# ML estimates for possibly hypothetical materials (not simulated directly)

When amorphous In0.31Se0.69 is calculated with ML-DFT-r2SCAN (remark: a learned potential made the glass), the static dielectric constant is 18.1.

When amorphous B0.74Pb0.12Zr0.11Ta0.03O1.525 is calculated with ML-DFT-r2SCAN (remark: a learned potential made the glass), the static dielectric constant is 7.6.